ML estimates for known or invented materials (not simulated directly).

We ran ML-r2SCAN+rVV10 on Rh(001) on WB(112) (α-MoB structure) (remark: this method failed a lab check) and found that its work of separation is 5.11 J/m².